- ZnSiAs2 (I-42d), Si on As's site: ML-hybrid DFT (HSE06) (remark: further charges may be stable) (0/-) thermodynamic transition level above the valence band edge 0.29 eV
- barium tetragermanate-type BaSi4O9 (P321), K incorporated on the Ba sublattice (K(Ba)): ML-r2SCAN with HSE06 band edges (remark: further charges may be stable) (0/-) thermodynamic transition level above the valence band edge 1.43 eV
- TaRhSr2O6 (I4/m), W incorporated on the Ta sublattice (W(Ta)): ML-hybrid DFT (HSE06) (remark: further charges may be stable) (0/-) thermodynamic transition level above the valence band edge 2.78 eV
- indium(II) sulfide (R3m), N incorporated on the S sublattice (N(S)): ML-r2SCAN+rVV10 with HSE06 band edges (remark: further charges may be stable) (0/-) thermodynamic transition level above the valence band edge 0.57 eV
- RbSbClF3 (P-1), Cl self-interstitial (Cl(i)): ML-hybrid DFT (HSE06) (remark: further charges may be stable) (0/-) thermodynamic transition level above the valence band edge 1.83 eV
- ZnSnSbAs (Cc), Se on As's site: ML-r2SCAN+rVV10 with HSE06 band edges (remark: further charges may be stable) (0/-) thermodynamic transition level above the valence band edge 0.57 eV
- CdSr4Ba11O16 (I4/mmm), Sr-on-Ba antisite defect (Sr(Ba)): ML-hybrid DFT (HSE06) (remark: further charges may be stable) (0/-) thermodynamic transition level above the valence band edge 3.29 eV
- ZnMg2S3 (Cc), Zn-on-S antisite defect (Zn(S)): ML-DD-RSH-CAM (remark: further charges may be stable) (0/-) thermodynamic transition level above the valence band edge 4.33 eV
- strontium thioindate (Fddd), Sn incorporated on the In sublattice (Sn(In)): ML-r2SCAN+rVV10 with HSE06 band edges (remark: further charges may be stable) (0/-) thermodynamic transition level above the valence band edge 2.48 eV
- C12H10MgO5S (C2/c), N incorporated on the O sublattice (N(O)): ML-DD-RSH-CAM (remark: further charges may be stable) (0/-) thermodynamic transition level above the valence band edge 2.82 eV
- CuBi2KS4 (Cmc21), N incorporated on the S sublattice (N(S)): ML-hybrid DFT (HSE06) (remark: further charges may be stable) (0/-) thermodynamic transition level above the valence band edge 0.25 eV
- CuCdAlMgSe4 (P-1), Mg vacancy (V(Mg)): ML-r2SCAN+rVV10 with HSE06 band edges (remark: further charges may be stable) (0/-) thermodynamic transition level above the valence band edge 0.49 eV
- xenotime-type gadolinium orthoarsenate, O self-interstitial (O(i)): ML-r2SCAN with HSE06 band edges (remark: further charges may be stable) (0/-) thermodynamic transition level above the valence band edge 3.23 eV
- K2Se2O5 (P1), O self-interstitial (O(i)): ML-hybrid DFT (HSE06) (remark: further charges may be stable) (0/-) thermodynamic transition level above the valence band edge 2.39 eV
- strontium selenite (P21/m), F incorporated on the O sublattice (F(O)): ML-DD-RSH-CAM (remark: further charges may be stable) (0/-) thermodynamic transition level above the valence band edge 3.92 eV
- Ti2ZrPb3O9 (Cm), Nb incorporated on the Zr sublattice (Nb(Zr)): ML-r2SCAN with HSE06 band edges (remark: further charges may be stable) (0/-) thermodynamic transition level above the valence band edge 3.19 eV